Machine-learning estimates, not calculations

According to ML-r2SCAN+rVV10, Fm-3m TaC(100) on Fm-3m Pd(111) has a work of separation (WoS) of 3.26 J/m^2.